Machine-learning estimates, not calculations

At the estimated HSE06 level, a complex of S replacing a Si atom and a Cu atom at an interstitial site in Si-I (remark: shallow levels aren't counted) shows a ε(+1/0) − E_V of 0.83 eV.
According to ML-HSE06, a Ti-for-Si substitution complexed with a vanadium-for-Si substitution in 4H-SiC (remark: shallow levels aren't counted) has a (−1/0) CTL above the VBM of 1.99 eV.
According to ML-HSE06, Br on O's site next to Mo on Be's site in α-BeO (remark: shallow levels aren't counted) has a +1/0 ionization level above the VBM of 6.72 eV.
According to ML-predicted HSE06, the first-neighbour pair formed by the Cd_Hf substitutional defect and K on the Hf sublattice in monoclinic HfO2 (remark: shallow levels aren't counted) has a ε(-2/-3) referenced to the valence band edge of 1.56 eV.